Estimates for ideal, clean interfaces

At the ML-r2SCAN+rVV10 level, Fm-3m Al(100) on Cmc21 MoP2(010) shows a work of separation of 1.6 J/m^2.